Estimates, from a fitted model

For each compound: ML-estimated enthalpy of formation [eV/atom]; ML-estimated atomic volume [Å³ per atom]
Hf3MgNiGeC3: -0.78 13.37
CaHBrS: -1.6 23.5
Ni2.4Co0.6B: -0.24 9.37
Ce3Au2S8I: -1.4 23.9
Na3InN2: -0.15 15.40
Cr$_3$Bi: 0.15 16.15
Mg$_2$Ti$_2$B$_6$O$_{15}$: -2.9 8.76
RbCoBr$_3$: -1.3 29.5